Source of all values: a machine-learned model estimating the named method's output, not calculations or measurements. Some random noise has been added.

The ML-r2SCAN+rVV10 data give the work of separation (relaxed, with the impurity staying on whichever surface gives the lower energy) for Sn(100) on rock salt-type ZrN(001) with S at 0.92 monolayer coverage between them (remark: this method has passed no lab check, and failed one on pairs that react) as 0.66 J/m2.
This section concerns the Ta(110)/bixbyite-type In2O3(110) boundary decorated with 9.6 H atoms per square nanometre (remark: this method failed a lab check: a work of adhesion's change between two substrates), whose relaxed work of separation (impurity left on the energetically preferred surface) in ML-r2SCAN+rVV10 is 2.4 J/m².
Checked the ML-r2SCAN+rVV10 work of separation (relaxed separated slabs minus the joined interface, per unit area, with the impurity on its preferred side) for the W(110)/rock salt-type TaN(001) boundary decorated with 13.5 atoms/nm² of H (remark: this method has passed no lab check, and failed one on pairs that react) and got 1.93 J/m².
When rock salt-type NaF(001) coated with CuAu(101), with 8.0 H atoms per square nanometre at the boundary (remark: not checked against measurements) is treated with ML-r2SCAN, the relaxed work of separation (impurity left on the energetically preferred surface) is 0.34 J/m2.
Note that the ML-r2SCAN relaxed work of separation (impurity left on the energetically preferred surface) for scheelite-type CaWO4(001) coated with Au(001), with O at a dose of 1.3e15 cm^-2 at the boundary (remark: not checked against measurements) is 0.05 J/m2.
The ML-r2SCAN+rVV10 result for the work of adhesion (energy per area to part the interface into relaxed surfaces, leaving the impurity where the energy is lower) of orthorhombic perovskite-type LaScO3(100) covered first with F at a coverage of 2.00 ML and then with Sr(001) (remark: this method failed a lab check: a work of adhesion's change between two substrates) is about 1.32 J/m².
Next is the In(101)/lithium niobate-type LiNbO3(11-20) boundary decorated with a sheet density of 4.9e14 Mn atoms per cm² (remark: this method failed a lab check: a work of adhesion's change between two substrates), where ML-r2SCAN+rVV10 puts the relaxed work of adhesion at 0.3 J/m².
Note on AgMg(110) on Mg-ended MgB2(0001) (aluminium diboride structure) with S at an areal density of 2.2 nm^-2 where the two meet (remark: this method has passed no lab check, and failed one on pairs that react): work of separation after relaxation with ML-r2SCAN+rVV10 is about 1.53 J/m2.
ML-r2SCAN puts the relaxed adhesion energy (work per area to split the interface, minimized over which surface keeps the impurity) for Ag(111) on WSi2(001) (molybdenum disilicide structure) with an amount of O equivalent to 0.42 ML where the two meet (remark: not checked against measurements) at about 0.8 J/m².
Result for a layer of In(101) on a substrate of TaN-ended Ta2N(11-21) (ε-Fe2N structure) with Ti at 12.7 atoms per nm² sandwiched between them (remark: not checked against measurements), ML-r2SCAN level, relaxed adhesion energy (work per area to split the interface, minimized over which surface keeps the impurity): about 2.4 J/m2.
Density functional theory with ML-r2SCAN puts the interfacial work of separation for an interface holding N at a coverage of 0.42 ML between RuAl(110) and In2O3(110) (bixbyite structure) (remark: not checked against measurements) at 1.46 J/m2.
The ML-r2SCAN+rVV10 value of the interfacial work of separation for Ir(001) deposited over O at 9.1 atoms per nm² on ruthenium diboride-type RuB2(110) (remark: this method has passed no lab check, and failed one on pairs that react) is 1.35 J/m².
For the relaxed separation energy per unit area for the Pb(111)/B-ended ZrB2(0001) (aluminium diboride structure) stack with a sheet density of 1.3e15 B atoms per cm² between the layers (remark: this method has passed no lab check, and failed one on pairs that react), the ML-r2SCAN+rVV10 value is 1.24 J/m².
The predicted work of adhesion (energy per area to part the interface into relaxed surfaces, leaving the impurity where the energy is lower) for the Re(0001)-on-WO3(010) (monoclinic tungsten trioxide structure) interface carrying O at a coverage of 1/2 ML (remark: not checked against measurements), using ML-r2SCAN, is 0.55 J/m².
